Machine-learning estimates, not calculations

the Pt(001)/layered boron nitride-structured BN(0001) interface was studied in ML-r2SCAN+rVV10 (remark: this method failed its lab check), where its work of separation equals 0.5 J/m².

P4/mmm NbRu(101) on F-43m GaAs(110) was studied in ML-r2SCAN+rVV10 (remark: this method failed a lab check: work of separation), where its work of separation equals 2.5 J/m².

Within ML-r2SCAN+rVV10, the Ni(001)/baddeleyite-structured ZrO2(111) interface (remark: this method failed a lab check: a work of adhesion's change between two substrates) is found to have a work of separation of 1.6 J/m².

Within ML-r2SCAN+rVV10, Ti5Si4(001) on ScRh3(111) is found to have a work of separation of 4.3 J/m².